crystal & functional & remark & result \\
\hline
NbRu (110) contact to CoCr$_2$O$_4$ (111) & ML-r2SCAN+rVV10 with HSE06 band edges & this method failed a lab check & electron Schottky barrier 1.67 eV \\
Nb-terminated NbB$_2$ (0001) (aluminium diboride structure) covered by Ir (111) & ML-r2SCAN+rVV10 & this method failed a lab check & work of separation 6.33 J m-2 \\